1. Sn2Ca4Te in #122, at T = 300 K: ML-r²SCAN+rVV10 percentage of κ_lat carried by phonon coherences 11.9
2. W2BaO6 in #12, at T = 300 K: ML-r²SCAN+U percentage of κ_lat carried by phonon coherences 6.0
3. tetragonal Ruddlesden–Popper Mn2Ca3O7, at T = 300 K: ML-r²SCAN+U percentage of κ_lat carried by phonon coherences 12.6
4. CaSeO4 in #88, at T = 300 K: ML-DFT (r2SCAN) percentage of κ_lat carried by phonon coherences 8.0
5. LiGd2TaPdSO7 in P-1, at 300 K: ML-DFT (r2SCAN) percentage of κ_lat carried by phonon coherences 13.0
6. PtGeS4 in #12, at T = 300 K: ML-r²SCAN+rVV10 percentage of κ_lat carried by phonon coherences 0.0
7. FeK2Se2 in #72, at T = 300 K: ML-r²SCAN+rVV10 percentage of κ_lat carried by phonon coherences 9.1
8. CuCaSrO3 in #12, at T = 300 K: ML-DFT (r2SCAN) percentage of κ_lat carried by phonon coherences 5.8
9. Li2ZnSiC2 in I-42d, at 300 K: ML-DFT (r2SCAN) percentage of κ_lat carried by phonon coherences 3.2
10. CaPH13C3O11 in #139, at T = 300 K: ML-DFT (r2SCAN) percentage of κ_lat carried by phonon coherences 36.2
11. K2O2 in #163, at T = 300 K: ML-DFT (r2SCAN) percentage of κ_lat carried by phonon coherences 10.5
12. Nd4N2Se3 in C2/c, at 300 K: ML-DFT (r2SCAN) percentage of κ_lat carried by phonon coherences 10.7
13. AgAc2RbF12 in #143, at T = 300 K: ML-DFT (r2SCAN) percentage of κ_lat carried by phonon coherences 27.0
14. GeTeS in #12, at T = 300 K: ML-r²SCAN+rVV10 percentage of κ_lat carried by phonon coherences 2.9
15. NaIrSe2 in Fd-3m, at 300 K: ML-r²SCAN+rVV10 percentage of κ_lat carried by phonon coherences 4.6
16. BaGeSiO4 in P21/m, at 300 K: ML-r²SCAN+rVV10 percentage of κ_lat carried by phonon coherences 11.1